ML estimates for possibly hypothetical materials (not first-principles results)

ML-r2SCAN+rVV10 run on amorphous Ga21Si17Ti20Te42 (remark: a learned potential made the glass) finished: density = 4.98 g/cm³
ML-r2SCAN+rVV10 run on FrSnI3 in P4/mbm, (110) surface finished: surface energy = 0.19 J/m2